TiSO4 (P1); ML-r2SCAN+U; ω_max: 1123 cm^-1
Na5Bi4Ge4O16F (I-4); ML-DFT-r2SCAN; ω_max: 838 cm^-1
Ac5Y3O12 (I212121); ML-DFT-r2SCAN; ω_max: 563 cm^-1
Cs4Cu3F10 (Cmce); ML-DFT-r2SCAN; ω_max: 521 cm^-1
Al5AgHgS16 (I-4); ML-r2SCAN+rVV10; ω_max: 524 cm^-1
InOF (Pnma); ML-r2SCAN+rVV10; ω_max: 671 cm^-1
CuPtF4 (P21/c); ML-r2SCAN+rVV10; ω_max: 603 cm^-1
LaTe2 (P4/nmm); ML-r2SCAN+rVV10; ω_max: 165 cm^-1